Machine-learning estimates, not calculations

| formula | case | method | binding energy for all-neutral constituents [eV] |
|---|---|---|---|
| monoclinic HfO2 | nearest-neighbor pair of Se replacing an O atom and La on the Hf site | ML-estimated HSE06 | 1.62 |